Machine-learning estimates for possibly hypothetical materials.

an ML model of the study of adsorption in HSE06 (starting from r2SCAN+rVV10's structures) run on Cu2 La2 O2 S1 Se1 in P4mm, (001) face finished: HSE06 adsorption energy of O = 2.02 eV
ML-RPBE run on Ba3Ta2O8 in R-3m, (01-15) surface finished: RPBE ΔE_ads(*C) = 4.76 eV
an ML model of the study of adsorption in HSE06+D4 (starting from r2SCAN's structures) run on Al3 Co1 Sb1 in I4mm, (100) face finished: H* adsorption energy ΔE_ads (hybrid DFT, HSE06+D4) = -0.61 eV
an ML model of the study of adsorption in HSE06+D4 (starting from r2SCAN's structures) run on Al3 Zn1 Zr2 in Cmmm, (221) face finished: O* adsorption energy ΔE_ads (hybrid DFT, HSE06+D4) = -2.54 eV
ML-r2SCAN run on As1 Ge3 Se2 in Immm, (010) face finished: r²SCAN adsorption energy of COOH = -0.16 eV
ML-RPBE run on Al2 Pt1 W6 in P42/mnm, (301) face finished: ΔE_OOH* (RPBE) = 2.27 eV
an ML model of the study of adsorption in HSE06+D4 (starting from r2SCAN's structures) run on Hf1 N4 Y3 in Pm-3m, (100) face finished: O* adsorption energy ΔE_ads (hybrid DFT, HSE06+D4) = -0.91 eV
ML-RPBE run on TlP in P-3m1, (0001) surface finished: RPBE ΔE_ads(*H) = 0.58 eV
ML-RPBE run on Cu1 S4 Ti2 in Fd-3m, (100) face finished: RPBE ΔE_ads(*H) = 0.36 eV
ML-RPBE run on Ni5AuAl4 in Cmce, (001) surface finished: RPBE ΔE_ads(*N) = 1.10 eV
an ML model of the study of adsorption in HSE06 (starting from r2SCAN+rVV10's structures) run on Te4 W3 in R-3, (01-12) face finished: HSE06 adsorption energy of O = 0.88 eV
ML-r2SCAN run on Sc4MnNi2SbO13 in P-1, (102) surface finished: H adsorption energy (r2SCAN) = -2.15 eV
ML-BEEF-vdW, on RPBE's structures run on Al2 Hg2 In1 P2 Pd9 in Cmmm, (010) face finished: E_ads(O) from BEEF-vdW = 1.96 eV
ML-RPBE run on Zr2Fe in I41/amd, (101) surface finished: RPBE ΔE_ads(*O) = -2.80 eV
an ML model of the study of adsorption in HSE06 (starting from r2SCAN's structures) run on Li5Hg2GaGe2Te10 in C2, (111) surface finished: HSE06 adsorption energy of H = 0.21 eV
ML-RPBE run on Dy1 Ge3 Pd4 in P4/mmm, (102) face finished: RPBE ΔE_ads(*N) = 0.31 eV
an ML model of the study of adsorption in HSE06 (starting from r2SCAN+rVV10's structures) run on Th2Pd2Bi in P4/mbm, (201) surface finished: HSE06 adsorption energy of O = -2.42 eV
ML-RPBE run on CaZnGe2O6 in C2/c, (101) surface finished: ΔE_CO* (RPBE) = -0.33 eV
an ML model of the study of adsorption in HSE06 (starting from r2SCAN's structures) run on CaMgRh2Ge2 in P4mm, (111) surface finished: HSE06 adsorption energy of S = -1.89 eV
ML-r2SCAN run on Ag1 Fe9 Mn3 in P1, (10-1) face finished: H adsorption energy (r2SCAN) = -0.70 eV
ML-RPBE run on Hg2 In8 Pb4 Pt15 Te2 in R-3m, (0001) face finished: ΔE_OOH* (RPBE) = 4.29 eV
ML-RPBE run on Al3 Bi4 Ir1 O12 in P-1, (1-21) face finished: RPBE ΔE_ads(*C) = 3.08 eV
ML-RPBE run on PtRh5Sb6 in P-1, (001) surface finished: RPBE ΔE_ads(*O) = 1.52 eV
ML-r2SCAN run on Fe4 Pt1 Ta1 in F-43m, (110) face finished: O adsorption energy (r2SCAN) = -2.04 eV